# Neural-network predictions for real and hypothetical materials

With ML-r2SCAN, we obtain for Si3As4 in P-43m a phonon free energy at 298 K of 1 meV per atom.

Calculations on hafnium pentatelluride (HfTe5) in Cmcm with ML-r2SCAN+rVV10 yield a phonon free energy at 298 K of -62 meV per atom.

Calculations on SrGd2Co7Si2C2 in Pm-3m with ML-r2SCAN yield a phonon free energy at 298 K of 6 meV per atom.

Calculations on Ti5Ge4 in Pnma with ML-r2SCAN yield a phonon free energy at 298 K of 0 meV per atom.

With ML-r2SCAN, we obtain for Cr3Si2Hg6P2N11 in P1 a phonon free energy at 298 K of 38 meV per atom.

Calculations on Y2TlS4 in Pnma with ML-r2SCAN yield a phonon free energy at 298 K of -29 meV per atom.

With ML-r2SCAN+rVV10, we obtain for MgWO3(TeO3) in R3 a phonon free energy at 298 K of 41 meV per atom.

With ML-r2SCAN+rVV10, we obtain for Cs2InGaTe4 in C2/m a phonon free energy at 298 K of -79 meV per atom.

With ML-r2SCAN, we obtain for calcium orthogermanate (Ca2GeO4) in P4_2/ncm a phonon free energy at 298 K of 39 meV per atom.

With ML-r2SCAN+U, we obtain for AlCr4O12 in R3c a phonon free energy at 298 K of 54 meV per atom.

With ML-r2SCAN, we obtain for K2ScNiCO3F5 in P-1 a phonon free energy at 298 K of 30 meV per atom.

Calculations on indium antimonate (InSbO4) in P2/m with ML-r2SCAN+rVV10 yield a phonon free energy at 298 K of 46 meV per atom.